A fitted model's guesses for possibly hypothetical materials:

Compound, Theory, Predicted band gap Eg of the second layer [eV]
AlAs0.1875P0.625Sb0.1875/GaAs0.1875P0.8125 on GaP(110), ML-HSE06+SOC, 2.00
MgₓZn₁₋ₓO (x = 0.3125)/InₓAl₁₋ₓN (x = 0.0625) on a (0001) GaN substrate, ML-HSE06+SOC, 4.54
AlAs/InP on a (001) GaAs substrate, ML-HSE06+SOC, 1.43
In₀.₆₈₇₅Al₀.₁₂₅Ga₀.₁₈₇₅P/Al₀.₃₁₂₅Ga₀.₆₈₇₅As₀.₉₃₇₅P₀.₀₆₂₅ on a (001) InP substrate, ML-HSE06+SOC, 1.12